Surrogate-model predictions

| crystal | symmetry | system | theory | remark | result |
|---|---|---|---|---|---|
| Mg2Sn3PtO6F2 | Imma | - | ML-r2SCAN+U | - | hole mass 1.21 m_e |
| a-Ge27S50Se23 | - | - | ML-r2SCAN+D3 | a learned potential made the glass | estimated gap without tail states 2.18 eV |
| CsDyS4 | P4/nbm | Br_S | ML-DD-RSH-CAM | further charges may be stable; 4f levels left out | transition level above valence band (0/-1) 1.03 eV |
| Sb16Mg7PdS48 | Fmmm | (012) surface | ML-DFT (r2SCAN) | - | surface energy 0.28 J/m2 |
| a-Ga0.72Hf0.28O1.64 | - | - | ML-r2SCAN+rVV10 | a learned potential made the glass | Young's modulus 122 GPa |
| Ba2Ca2Sb6AsIO8 | P1 | - | ML-hybrid DFT (HSE06) | - | electronic permittivity 6.66 |
| GaAs1−xSbx (x = 0.25)–MgSe1−xTex (x = 0.0625) heterointerface grown on GaAs(001) | - | - | ML-HSE06 + spin-orbit coupling | this method failed a lab check | electron barrier from the first layer into the second 0.32 eV |
| single-layer Sb2Te3 on a WSi2 (110) electrode | - | - | ML-r2SCAN+rVV10 | - | unrelaxed work of separation 1.38 J/m² |